# Estimates from a network trained on simulations for real and hypothetical materials (not simulated directly)

TlSn3S6 (thallium tin sulfide) (Cm), (001) surface | ML-r2SCAN | OH adsorption energy (r2SCAN): 0.71 eV
YScSe3 (yttrium scandium selenide) (C2/m), H(i), Δμ at the growth limit of lowest defect ΔH_f | ML-r2SCAN+rVV10 with HSE06 band edges (remark: further charges may be stable) | energy of defect formation with the Fermi level at the gap centre: 1.26 eV